Calculated results with some random noise added

| formula | symmetry | case | theory | remark | result |
|---|---|---|---|---|---|
| Si3N4 | P63/m | Na migration by the interstitial mechanism, β-phase, charge +1 | approximate DFT-r2SCAN | - | energy barrier for migration along [0 0 1] 0.16 eV |
| 4H-SiC | - | oxygen replacing carbon neighboring sulfur replacing carbon | approximate DFT-HSE06 | - | binding energy Eb ((O_C–S_C) (q = +1) formed from O_C (q = 0) + S_C (q = +1), > 0 is attractive) 0.83 eV |
| α-Al2O3 | R-3c | Ga on Al's site next to Si on Al's site | approximate DFT-HSE06 | some electrons of Ga_Al–Si_Al(-3) may be the host's own; some electrons of Ga_Al(-2) may be the host's own | binding energy Eb ((Ga_Al–Si_Al) (q = -3) formed from Ga_Al (q = -2) + Si_Al (q = -1), > 0 is attractive) 0.39 eV |
| ferroelectric orthorhombic HfO₂ | - | carbon replacing oxygen neighboring fluorine replacing oxygen | approximate DFT-HSE06 | - | E(−1/+1) - E_VBM 3.28 eV |
| diamond cubic Si | Fd-3m | P on Si's site next to interstitial C | approximate DFT-HSE06 | - | binding energy Eb (neutral defects, > 0 is attractive) 1.54 eV |
| ordered Hf₀.₅Zr₀.₅O₂ | Pc, No. 7 | lanthanum replacing zirconium neighboring an oxygen-site vacancy, modeled as an ordered alloy | approximate DFT-HSE06 | - | binding energy Eb ((La_Zr–V_O) (q = +2) formed from La_Zr (q = 0) + V_O (q = +2), > 0 is attractive) 0.99 eV |
| wurtzite GaN | P63mc | B on Ga's site next to interstitial N | approximate DFT-HSE06 | - | binding energy Eb ((B_Ga–Nᵢ) (q = +1) formed from B_Ga (q = 0) + Nᵢ (q = +1), > 0 is attractive) 0.92 eV |
| monoclinic ZrO₂ | P2₁/c, No. 14 | lanthanum replacing zirconium neighboring niobium replacing zirconium | approximate DFT-HSE06 | - | binding energy Eb ((La_Zr–Nb_Zr) (q = +1) formed from La_Zr (q = 0) + Nb_Zr (q = +1), > 0 is attractive) 0.27 eV |